These calculated values have been blurred a little, so none is exact.

In the case of a Ca_Ga-Si_Ga pair in β-Ga2O3 (C2/m, #12), the E_bind for neutral pair from neutral constituents (energy cost of separating the pair) from approximate HSE is about 3.73 eV.
As for the Ir3Ta/a-Al2O3 interface (remark: a learned potential made the glass; doubtful), the p-type SBH with approximate r2SCAN with HSE06 band edges comes out at 3.25 eV.
With exchange and correlation described by approximate r²SCAN, the E_bind for Ga_Al[2−] + O_i[2−] → (Ga_Al–O_i)[4−] (energy cost of separating the pair) for a Ga_Al-O_i pair in α-Al2O3 (R-3c, #167) (remark: some electrons of Ga_Al–O_i(-4) may be the host's own; Ga_Al–O_i(-4) may not be converged; some electrons of Ga_Al(-2) may be the host's own) is about -0.06 eV.
The value we adopt for the approximate HSE E_bind for Fermi level at the conduction band minimum (energy cost of separating the pair) of a Ta_Sn-V_O pair in tetragonal rutile SnO2 is about -0.40 eV.
Note on 1L-HfS2 on a PdBi2 electrode: unrelaxed interfacial cleavage energy with approximate r2SCAN+rVV10 is about 0.38 J m-2.
The predicted E_rel of an interstitial in bulk Si vs. the main interface site for F as an interstitial at the interface of Ge on Si(001) (1.69×10¹⁴ per cm²), using approximate r²SCAN, is about 0.24 eV.
According to approximate r²SCAN, the minimum computed energy of the pair at 4.71 Å relative to the pair at its shortest separation (total charge -2) for an O_F-O_F pair in α-CaF2 equals about -0.33 eV.
For 1L-SnS on a RuAl(110) electrode, the unrelaxed interfacial cleavage energy at the approximate r2SCAN+rVV10 level of theory is 1.27 J m-2.
For the interfacial segregation energy relative to bulk GaAs for F_i at the GaAs/Ge(001) heterointerface (0.78×10¹⁴ cm⁻²), the approximate r²SCAN value is about -0.19 eV.
When substitutional Fe on the Al or Ga site at the Al0.5Ga0.5As/GaAs(001) heterointerface (1.56×10¹⁴ cm⁻²) is treated with approximate HSE, the change in the band offsets of Al0.5Ga0.5As relative to GaAs is 0.01 eV.
In the approximate HSE06 (Ansatz, unrelaxed) description of the Ga-doped a-Ti0.50Si0.50/Si contact (wide-cell sample 3, dopant on Si site 3 in plane 5, with 4 Si neighbors), the energy change on segregation from the bulk is -0.98 eV.
